ML estimates for materials that may not exist (not simulated directly):

[ML-r2SCAN] MgVN3 (R-3), (10-14) face: ionization potential (IP) = 4.84 eV
[ML-r²SCAN+U] AuTiF6 (P-1), (1 0 0) face: ionization potential (IP) = 8.70 eV
[ML-r²SCAN+U] Ag2ZnMnO4 (P2/c), (001) surface: ionization potential (IP) = 4.98 eV
[ML-r2SCAN] BaSrW2O8 (I-4m2), (1 1 0) face: ionization potential (IP) = 7.16 eV
[ML-r²SCAN+rVV10] Ca2V2SiO6(OH)2 (I-42m), (1 0 0) face: ionization potential (IP) = 4.42 eV
[ML-r2SCAN] LaMg2GaO5 (C2/m), (0 0 1) face: ionization potential (IP) = 5.67 eV
[ML-r²SCAN+rVV10] AgZn2AlS4 (Pmn21), (1 1 0) face: ionization potential (IP) = 6.27 eV
[ML-r²SCAN+rVV10] P2H14C8N2O (P61), (10-10) face: ionization potential (IP) = 5.31 eV